Estimated by a model fitted to DFT

Ti<sub>5</sub>Si<sub>4</sub>(101)/InBi(001) junction | ML-predicted r2SCAN+rVV10 | separation work 1.7 J/m2
CuAu<sub>3</sub>(110)/Ir(110) junction | ML-predicted r2SCAN+rVV10 | separation work 4.44 J/m2
HoN(100)/Y<sub>2</sub>SiO<sub>5</sub>(20-1) junction | ML-predicted r2SCAN+rVV10 | separation work 1.02 J/m2
TiGa<sub>3</sub>(112)/WS<sub>2</sub>(0001) junction | ML-predicted r2SCAN+rVV10 (remark: this method failed a lab check: work of separation) | separation work 0.49 J/m2
InS(010)/CaMg<sub>2</sub>Sb<sub>2</sub>(0001) junction | ML-predicted r2SCAN+rVV10 | separation work 0.9 J/m2
Pa-3 PdAs2(110) on Pm-3m LuPd(110) | ML-predicted r2SCAN+rVV10 | separation work 2.66 J/m2
LaMg<sub>2</sub>(100)/YH<sub>2</sub>(110) junction | ML-predicted r2SCAN+rVV10 | separation work 1.71 J/m2
body-centered cubic W(110)/PdSi(111) junction | ML-predicted r2SCAN+rVV10 | separation work 4.66 J/m2
P63/mmc Ta4AlC3(0001) on Fm-3m AcH2(110) | ML-predicted r2SCAN+rVV10 | separation work 1.45 J/m2
GaAs(100)/LaCuO<sub>2</sub>(01-12) junction | ML-predicted r2SCAN+rVV10 | separation work 0.96 J/m2
Ta<sub>3</sub>B<sub>2</sub>(110)/Co<sub>2</sub>MnSi(110) junction | ML-predicted r2SCAN+rVV10 | separation work 4.65 J/m2
Fm-3m Al(111) on P63/mmc LaSeF(10-10) | ML-predicted r2SCAN+rVV10 (remark: this method failed a lab check: work of separation) | separation work 0.45 J/m2
Pd(111)–LaScO<sub>3</sub>(010) interface | ML-predicted r2SCAN+rVV10 (remark: this method failed a lab check: a work of adhesion's change between two substrates) | ideal work of separation (W<sub>sep</sub>) 1.44 J/m2
Ge(100)/PbZrO<sub>3</sub>(100) junction | ML-predicted r2SCAN+rVV10 | separation work 0.69 J/m2
Cmce Ba5Sb4(100) on R-3m RbLaSe2(10-14) | ML-predicted r2SCAN+rVV10 | separation work 0.53 J/m2
LaRu<sub>2</sub>(100)/Pd<sub>7</sub>Se<sub>2</sub>(001) junction | ML-predicted r2SCAN+rVV10 | separation work 3.93 J/m2